Estimated by a model fitted to DFT

estimated r2SCAN+rVV10 gives the VTc(110)/CdSnAs2(110) interface (remark: this method failed a lab check: work of separation) a work of separation of 2.7 J m⁻².
estimated r2SCAN+rVV10 predicts that the PrPt2(100)/α-W(111) interface has a work of separation of 4.17 J m⁻².
estimated r2SCAN+rVV10 predicts that Pm-3m RuAl(111) on P63/mcm Hf5Al3N(0001) has a work of separation of 5.36 J m⁻².
estimated r2SCAN+rVV10 gives the RuO2(110)/Xe(111) interface (remark: this method failed a lab check: work of separation) a work of separation of 0.29 J m⁻².